Estimates from a network trained on simulations for materials that may not exist

Crystal  Space group  System  Method  Remark  Result
InAuSeS  P1, triclinic  -  ML-r2SCAN meta-GGA  -  electron effective mass m* 0.4 m₀
Cu₃Th₂  Pm-3n, cubic  -  ML-PBEsol with spin–orbit coupling  -  intrinsic resistivity at 300 K 55 μΩ cm
ordered Ge₀.₅Sn₀.₅O₂(100)  Cmmm, orthorhombic  -  ML-r2SCAN meta-GGA  -  ionization potential 7.8 eV
VCu₂RbS₄  Ama2, orthorhombic  Zn-for-vanadium substitution (Zn_V)  ML-HSE06 hybrid DFT  further charges may be stable  charge-state transition level (0/-) referenced to the VBM 0.7 eV
SnSrP₂Se₈  P-3, trigonal  -  ML-r²SCAN+rVV10  -  electron effective mass m* 0.25 m₀
film of Co(0001) on WSi₂(110)  -  -  ML-r²SCAN+rVV10  this method failed a lab check  separation work 4.4 J/m2
ordered InSb₀.₇₅P₀.₂₅  P-43m, cubic  -  ML-GW (G0W0@r²SCAN)  -  predicted band gap 0.3 eV
Lu₃Ni/a-Al₂O₃, with 4.5 interfacial O atoms per nm²  -  -  ML-r2SCAN meta-GGA  a learned potential made the glass; this method failed a lab check  effective metal work function 3.3 eV
K2NaScAs2  P1  -  ML-r²SCAN+rVV10  -  shear modulus G 12 GPa
InSb₀.₁₂₅As₀.₈₇₅/Ga₀.₅₆₂₅Al₀.₄₃₇₅Sb interface grown on InAs(001)  -  -  ML-HSE06 with spin–orbit coupling  this method failed a lab check  conduction band offset (Al₀.₄₃₇₅Ga₀.₅₆₂₅Sb relative to InAs₀.₈₇₅Sb₀.₁₂₅) 1.3 eV
amorphous Al71C11P11Si7 oxide  -  -  ML-r²SCAN+rVV10  a learned potential made the glass  Young's modulus of elasticity 116 GPa
monoclinic TaON(100) on tetragonal Cu₂ZnGeSe₄(101)  -  -  ML-r²SCAN+rVV10  this method failed a lab check  ideal work of separation (W_sep) 0.7 J/m2
Si in Co at 600 K  -  -  ML-r2SCAN meta-GGA  -  grain boundary segregation free energy -0.3 eV
RhNiLaSb₂  C2/m, monoclinic  -  ML-r2SCAN meta-GGA  -  shear modulus G 42 GPa
MnP2H6C2O6  P-1  -  ML-r²SCAN+rVV10  -  shear modulus G 19 GPa
TiC on Ga2AsP(001)  -  -  ML-r2SCAN meta-GGA  -  interfacial energy γ 0.6 J/m2
ZrTi₃N(011)  Cmcm, orthorhombic  -  ML-r2SCAN meta-GGA  -  surface energy per unit area 2.0 J/m2
ordered MnIn₀.₅Ga₀.₅O₃  R3, rhombohedral  -  ML-HSE06 hybrid DFT  -  high-frequency dielectric constant 6.1
ordered In₀.₅Ga₀.₅Ge₃As₅  P-1, triclinic  -  ML-r2SCAN meta-GGA  -  ΔHf -0.1 eV atom⁻¹
Sr4Fe3InO8  P1  -  ML-r2SCAN meta-GGA  -  bulk elastic modulus 105 GPa
MgB₂C₂  P-3m1, trigonal  Au interstitial (Auᵢ)  an ML model of the study of a defect (r²SCAN, against HSE06's band edges)  further charges may be stable  E_f(defect) at EF = (EV + EC)/2 for the most favorable chemical potentials 7.7 eV
Rh₈Sn₁₃AlTa₃La₂  R3m, rhombohedral  -  ML-r2SCAN meta-GGA  -  shear modulus G 53 GPa
Ba  P6₃/mmc, hexagonal  dilute Ni dopant  ML-r2SCAN meta-GGA  -  enthalpy of dissolution of the solute from its elemental form 0.8 eV
Li₂Sb₂O₃F₆  P3₁21, trigonal  -  ML-r2SCAN meta-GGA  -  electron effective mass m* 0.7 m₀